# Estimates from a network trained on simulations for materials that may not exist

orthorhombic AlMo3Se2O6 (#25), neutral Se vacancy defect, Se-rich / ML-r2SCAN+rVV10 / formation energy E_f: 2.32 eV
monoclinic strontium europium oxide Sr21Eu2O24 (#10), neutral Sr vacancy defect, Sr-rich / ML-r2SCAN / formation energy E_f: 6.39 eV
orthorhombic TlPb2SbO4 (#31), neutral O vacancy defect, O-rich / ML-r2SCAN+U / formation energy E_f: 3.02 eV
rhombohedral lanthanum protactinium oxide LaPa7O19 (#160), neutral O vacancy defect, O-rich / ML-r2SCAN0 / formation energy E_f: 5.12 eV
tetragonal iridium rhodium palladium boride Ir2Rh4Pd2B (#139), neutral Ir vacancy defect, Ir-rich / ML-r2SCAN / formation energy E_f: 1.33 eV
cubic yttrium germanide YGe7 (#215), neutral Y vacancy defect, Y-rich / ML-r2SCAN / formation energy E_f: 2.58 eV
monoclinic potassium lithium zirconium sulfide K2Li2ZrS4 (#12), neutral S vacancy defect, S-rich / ML-r2SCAN+rVV10 / formation energy E_f: 3.99 eV
Li2Ga2U3TeO16 (P2), neutral O vacancy, O-rich / ML-r2SCAN / formation energy E_f: 1.65 eV
HfTaC2 (R-3m), neutral Hf vacancy, Hf-rich / ML-r2SCAN / formation energy E_f: 6.05 eV
cubic indium arsenide InAs (#225), neutral As vacancy defect, As-rich / ML-r2SCAN / formation energy E_f: 0.61 eV
orthorhombic intermetallic CaRh2Ag10 (#69), neutral Ag vacancy defect, Ag-rich / ML-r2SCAN / formation energy E_f: 0.75 eV
Al3NbO6 (R-3m), neutral O vacancy, O-rich / ML-r2SCAN / formation energy E_f: 6.20 eV
hexagonal Mg13GeO12 (#194), neutral O vacancy defect, O-rich / ML-r2SCAN+U / formation energy E_f: 6.38 eV
In5As3Se3 (Cm), neutral In vacancy, In-rich / ML-r2SCAN / formation energy E_f: 3.17 eV
FeCrWO6 (P312), neutral W vacancy, W-rich / ML-r2SCAN / formation energy E_f: 11.23 eV
Cs3LiSe2 (R-3c), neutral Li vacancy, Li-rich / ML-r2SCAN+rVV10 / formation energy E_f: 2.74 eV